Machine-learning estimates, not calculations

| formula | functional | remark | work of separation [J/m²] |
|---|---|---|---|
| face-centered cubic Ac(111)/cubic MgPd(111) junction | ML-estimated r²SCAN+rVV10 | - | 2.69 |
| rhombohedral Ni3S2(10-11)/rhombohedral B13C2(0001) junction | ML-estimated r²SCAN+rVV10 | - | 2.45 |
| γ-Ni(111)/monoclinic TaON(100) junction | ML-estimated r²SCAN+rVV10 | this method failed a lab check: work of separation | 1.46 |
| film of Ru(0001) on B-terminated aluminium diboride-structured YB2(0001) | ML-estimated r²SCAN+rVV10 | this method has passed no lab check, and failed one on pairs that react | 5.95 |
| cubic ZrC(100)/rhombohedral KErTe2(10-14) junction | ML-estimated r²SCAN+rVV10 | this method failed a lab check: work of separation | 0.69 |
| tetragonal CuInSe2(101)/hexagonal MnTe(0001) junction | ML-estimated r²SCAN+rVV10 | - | 0.54 |
| Pm-3m TmIn3(111) on P63/mmc MoS2(0001) | ML-estimated r²SCAN+rVV10 | this method failed a lab check: work of separation | 0.69 |
| film of Al(111) on MnP-structured PtSi(011) | ML-estimated r²SCAN+rVV10 | this method has passed no lab check, and failed one on pairs that react | 2.13 |
| P-421c Pd4Se(100) on Pm-3m Ti3AlN(110) | ML-estimated r²SCAN+rVV10 | - | 5.32 |
| cubic CsPbCl3(110)/cubic InSb(110) junction | ML-estimated r²SCAN+rVV10 | - | 0.32 |
| Fm-3m Th(100) on Fm-3m Rb2PbCl6(110) | ML-estimated r²SCAN+rVV10 | this method failed a lab check: work of separation | 2.83 |
| body-centered cubic W(110)/orthorhombic Ca2Ga2O5(110) junction | ML-estimated r²SCAN+rVV10 | this method failed a lab check: work of separation | 1.42 |